Values estimated by a neural network for real and hypothetical materials (not calculations)

Within ML-HSE06, Ag₄InY₂ (space group Fd-3m, cubic) is found to have a predicted bandgap energy of 0.00 eV.
Within ML-r2SCAN, Be₆Os₇U₄ (space group I4₁/amd, tetragonal) is found to have an E_form of -0.26 eV atom⁻¹.
the Ti(0001) [P6₃/mmc]/TiGe(100) [Fm-3m] interface was studied in ML-r²SCAN+rVV10 (remark: this method failed a lab check), where its interfacial work of separation equals 3.58 J/m2.
A F dopant on a Se site in Ga₂CuAsSe₂ (space group I-4m2, tetragonal) (at the defect's most favorable μ limit) was studied in ML-r²SCAN with HSE06 band edges (remark: further charges may be stable), where its defect formation enthalpy with the Fermi energy at midgap equals 1.68 eV.
Within ML-r²SCAN+rVV10, amorphous Hf38Al33Bi29 oxide (remark: a learned potential made the glass) is found to have a mass density (ρ) of 7.64 g/cm3.
Rh₃Co₂ (space group R-3m, rhombohedral) was studied in ML-r2SCAN, where its modulus of rigidity (G) equals 122 GPa.
HfCu2P2 (space group P-3m1) was studied in ML-r2SCAN, where its ρ(300 K) equals 22.5 μΩ cm.
Within ML-r²SCAN with HSE06 band edges, a N dopant on a Se site in Cu₃PSe₃S (space group Cm, monoclinic) (at the defect's most favorable μ limit) (remark: further charges may be stable) is found to have a defect formation enthalpy with the Fermi energy at midgap of 1.92 eV.
laurionite-type PbOHBr was studied in ML-r2SCAN, where its low-frequency dielectric constant equals 25.0.
Within ML-r2SCAN, aluminum titanium tantalum yttrium oxide glass (Ti/(Al+Ti+Ta+Y) = 0.12, Ta/(Al+Ti+Ta+Y) = 0.09, Y/(Al+Ti+Ta+Y) = 0.04) (remark: a learned potential made the glass) is found to have an ε(0) of 11.7.
AlRu₃Nb₂ (space group P4/mmm, tetragonal) was studied in ML-r2SCAN, where its compression modulus equals 237 GPa.
Within ML-DD-RSH-CAM, a W dopant on a Nb site in NbGaO₄ (space group C2/m, monoclinic) (remark: further charges may be stable) is found to have a (1+/0) level relative to the valence band maximum of 4.75 eV.
Within ML-r²SCAN, with HSE06's ε∞, Mn3TaO6 (space group P1) is found to have a low-frequency dielectric constant of 22.3.
the MnCu₄S₄ (001) surface (space group I-42m, tetragonal) was studied in ML-RPBE, where its RPBE-calculated nitrogen adsorption energy ΔE_N* equals 1.77 eV.
Within ML-HSE06+SOC, Si0.5Ge0.5/Ge on GaAs(110) (remark: this method failed a lab check) is found to have a conduction band discontinuity ΔE_c (positive if higher in Ge) of 0.13 eV.
amorphous Pt65Al18Ti13Nb4 oxide was studied in ML-r²SCAN with HSE06's shift (remark: a learned potential made the glass; this method failed a lab check), where its predicted Tauc optical gap equals 3.74 eV.
Within ML-r2SCAN, GaBe₃NaH₈ (space group Cmcm, orthorhombic) is found to have a low-frequency dielectric constant of 7.9.
silicon phosphorus boron lanthanum oxide glass (Si₀.₇₇P₀.₁₁B₀.₀₆La₀.₀₆O₁.₉₉₅) was studied in ML-r²SCAN with HSE06's shift (remark: a learned potential made the glass; this method failed a lab check), where its predicted Tauc optical gap equals 6.95 eV.
Within ML-r²SCAN+rVV10, the (011) surface of CsSr2BiO5 (space group Immm) is found to have an ionization potential of 3.72 eV.
Within ML-r2SCAN, the Al₂InN₃ (33-1) surface (space group Cc, monoclinic) is found to have a specific surface energy of 2.13 J/m2.
a Cs(110) [Im-3m] contact on Bi₂Te₂Se(0001) [R-3m] was studied in ML-r²SCAN+rVV10 with HSE06 band edges (remark: this method failed a lab check), where its E_c − E_F at the interface equals -0.97 eV.
Within ML-r²SCAN with HSE06 band edges, a Mg-on-Na antisite defect in ZnMgLiNaF₆ (space group Pm-3m, cubic) (remark: further charges may be stable) is found to have a (0/1-) level relative to the valence band maximum of 6.90 eV.
Within ML-r²SCAN+rVV10, the Zn₂SbP₃ (110) surface (space group C2, monoclinic) is found to have a specific surface energy of 0.85 J/m2.
Zr₃Ni on an a-Al₂O₃ substrate was studied in ML-r2SCAN (remark: a learned potential made the glass), where its unrelaxed W_sep equals 3.48 J/m2.